Machine-learning estimates, not calculations

When TiTc(100) [Pm$\bar{3}$m] deposited on Nb(110) [Im$\bar{3}$m] is calculated with ML-r2SCAN+rVV10, the work of separation is 5.1 J/m².

We ran ML-r2SCAN+rVV10 on Zn(0001) on Si-ended Ti3SiC2(0001) (312 MAX structure) (remark: this method has passed no lab check, and failed one on pairs that react) and found that its work of separation is 1.7 J/m².